1. Au1 F6 Ru1 in #2: ML-r2SCAN+rVV10 and HSE06 ω_LO,max 678 1/cm
2. Br1 C1 O3 in #19: ML-r2SCAN+rVV10 and r2SCAN ω_LO,max 1622 1/cm
3. F5 K1 Mn1 in #15: ML-r2SCAN+U and HSE06 ω_LO,max 747 1/cm
4. Ca3 Mg4 O7 in #71: ML-DFT-r2SCAN ω_LO,max 682 1/cm
5. Ac1 I1 Lu2 O4 in #123: ML-DFT-r2SCAN ω_LO,max 620 1/cm
6. Ca2 Nd1 O5 Y1 in #14: ML-DFT-r2SCAN ω_LO,max 618 1/cm
7. Cd1 Mg1 Se1 Te1 in #160: ML-r2SCAN+rVV10 and r2SCAN ω_LO,max 292 1/cm
8. In2 Se5 in #9: ML-r2SCAN and r2SCAN+rVV10 ω_LO,max 258 1/cm
9. B2 Cu1 O6 Sr2 in #12: ML-r2SCAN and HSE06 ω_LO,max 1415 1/cm
10. O6 Sr1 V2 in #21: ML-r2SCAN and HSE06 ω_LO,max 1039 1/cm
11. Al1 N1 O1 Sr1 in #29: ML-DFT-r2SCAN ω_LO,max 861 1/cm
12. Bi1 Ga1 In3 Na1 Se8 in #11: ML-r2SCAN and r2SCAN+rVV10 ω_LO,max 275 1/cm
13. K1 Nd1 Se2 in #166: ML-r2SCAN and r2SCAN+rVV10 ω_LO,max 208 1/cm
14. Na1 S1 in #166: ML-r2SCAN+rVV10 and r2SCAN ω_LO,max 387 1/cm
15. Cu2 La4 O7 in #46: ML-DFT-r2SCAN ω_LO,max 627 1/cm
16. Ni1 O6 Sr2 Te1 in #14: ML-r2SCAN+U and HSE06 ω_LO,max 746 1/cm
17. Mg1 Na1 O4 V1 in #63: ML-DFT-r2SCAN ω_LO,max 984 1/cm
18. P1 S4 Tl1 in #10: ML-r2SCAN and r2SCAN+rVV10 ω_LO,max 598 1/cm
19. Ca1 F5 In1 in #15: ML-r2SCAN+U and HSE06 ω_LO,max 626 1/cm
20. F6 Fr2 Hf1 in #164: ML-DFT-r2SCAN ω_LO,max 564 1/cm
21. B1 Cd2 F1 N2 in #62: ML-DFT-r2SCAN ω_LO,max 1829 1/cm
22. Cr1 H1 Na1 O4 in #14: ML-DFT-r2SCAN ω_LO,max 2973 1/cm
23. Na1 P1 S4 Sr1 in #62: ML-r2SCAN+rVV10 and r2SCAN ω_LO,max 595 1/cm
24. ScInTe3 in Cmc21: ML-r2SCAN and r2SCAN+rVV10 ω_LO,max 249 1/cm
25. Ba2 S7 Ta2 in #12: ML-r2SCAN and r2SCAN+rVV10 ω_LO,max 480 1/cm
26. Ba2 In1 Na1 Te3 in #25: ML-r2SCAN+rVV10 and r2SCAN ω_LO,max 181 1/cm
27. As1 Cs2 In1 Te1 in #12: ML-r2SCAN and r2SCAN+rVV10 ω_LO,max 213 1/cm
28. Bi1 Cu2 O12 Sc2 Sn1 in #1: ML-r2SCAN+U and HSE06 ω_LO,max 820 1/cm
29. Al6 Ba4 O12 S1 in #217: ML-DFT-r2SCAN ω_LO,max 952 1/cm
30. Am1 O3 Y1 in #62: ML-r2SCAN and HSE06 ω_LO,max 605 1/cm
31. F8 Mn1 Sb2 in #12: ML-r2SCAN and r2SCAN+rVV10 ω_LO,max 573 1/cm
32. Hg1 Se4 Sn1 Sr1 in #40: ML-r2SCAN and r2SCAN+rVV10 ω_LO,max 266 1/cm